Estimates for ideal, clean interfaces

formula  functional  remark  result
silicon nitride (10-10) [P6₃/m] on sodium nitrate (10-14) [R-3c]  ML-estimated r²SCAN+rVV10  -  ideal work of separation (W_sep) 0.87 J m-2
R-3m CuInO2(01-12) on P-4m2 InGaP2(100) [zincblende (110)]  ML-estimated r²SCAN+rVV10  -  ideal work of separation (W_sep) 0.66 J m-2
ZrMo₂(100) [Fd-3m] on copper tantalum selenide (100) [P-43m]  ML-estimated r²SCAN+rVV10  this method failed a lab check: work of separation  ideal work of separation (W_sep) 2.3 J m-2
potassium telluride (111) [Fm-3m] on dicalcium germanide (100) [Pnma]  ML-estimated r²SCAN+rVV10  -  ideal work of separation (W_sep) 0.55 J m-2
niobium nitride (10-12) [P-6m2] on titanium nitride (100) [Fm-3m]  ML-estimated r²SCAN+rVV10  -  ideal work of separation (W_sep) 3.34 J m-2
ZrRu(110) [Pm-3m] on SrCaGe(100) [Pnma]  ML-estimated r²SCAN+rVV10  this method failed a lab check: work of separation  ideal work of separation (W_sep) 1.59 J m-2
nickel(100) [Fm-3m] on zirconium silicon sulfide (001) [P4/nmm]  ML-estimated r²SCAN+rVV10  -  ideal work of separation (W_sep) 2.66 J m-2
tantalum(110)–Al-terminated vanadium aluminum carbide (0001) interface  ML-estimated r²SCAN+rVV10  this method has passed no lab check, and failed one on pairs that react  separation work 4 J m-2
P6/mmm VB2(10-12) on Pnma AlO2H(100)  ML-estimated r²SCAN+rVV10  this method failed a lab check: work of separation  ideal work of separation (W_sep) 0.84 J m-2
barium ditelluride (101) [I4/mcm] on magnesium germanium arsenide (100) [I-42d]  ML-estimated r²SCAN+rVV10  -  ideal work of separation (W_sep) 0.92 J m-2
lanthanum antimonide (100) [Fm-3m] on zinc diselenide (100) [Pa-3]  ML-estimated r²SCAN+rVV10  this method failed a lab check: work of separation  ideal work of separation (W_sep) 1.01 J m-2
Ni₃Sn₄(100) [C2/m] on TmMg(100) [Pm-3m]  ML-estimated r²SCAN+rVV10  -  ideal work of separation (W_sep) 3.41 J m-2
Fm-3m Rh(111) on Fm-3m Ac(111)  ML-estimated r²SCAN+rVV10  -  ideal work of separation (W_sep) 3.89 J m-2
yttrium scandate (001) [Pnma] on silicon nitride (10-10) [P31c]  ML-estimated r²SCAN+rVV10  -  ideal work of separation (W_sep) 3.08 J m-2
FeCo(110) [Pm-3m] on gadolinium tantalate (001) [P2/c]  ML-estimated r²SCAN+rVV10  this method failed a lab check: work of separation  ideal work of separation (W_sep) 1.46 J m-2
Im-3m Ta(110) on Cmcm ZrSi2(021)  ML-estimated r²SCAN+rVV10  -  ideal work of separation (W_sep) 3.85 J m-2
aluminum fluoride (10-14) [R-3c] on carbon(110) [Fd-3m]  ML-estimated r²SCAN+rVV10  -  ideal work of separation (W_sep) 0.32 J m-2
lanthanum(0001) [P6₃/mmc] on diyttrium carbide (0001) [R-3m]  ML-estimated r²SCAN+rVV10  -  ideal work of separation (W_sep) 1.85 J m-2
ruthenium aluminide (110) [Pm-3m] on yttrium antimonide (100) [Fm-3m]  ML-estimated r²SCAN+rVV10  -  ideal work of separation (W_sep) 2.31 J m-2
bismuth oxyselenide (101) [I4/mmm] on gadolinium niobate (22-1) [C2/c]  ML-estimated r²SCAN+rVV10  -  ideal work of separation (W_sep) 0.49 J m-2
I4/mcm Hf2Ge(112) on P63/mmc Nb4AlC3(0001)  ML-estimated r²SCAN+rVV10  -  ideal work of separation (W_sep) 4.14 J m-2
P63/mmc Ta2AlC(0001) on Im-3m Ta(110)  ML-estimated r²SCAN+rVV10  -  ideal work of separation (W_sep) 5.86 J m-2
Ti₂AlC(0001) [P6₃/mmc] on ytterbium disilicide (10-11) [P6/mmm]  ML-estimated r²SCAN+rVV10  -  ideal work of separation (W_sep) 3.52 J m-2
cobalt aluminide (110)–tellurium dioxide (101) interface  ML-estimated r²SCAN+rVV10  this method failed a lab check: a work of adhesion's change between two substrates  separation work 1.75 J m-2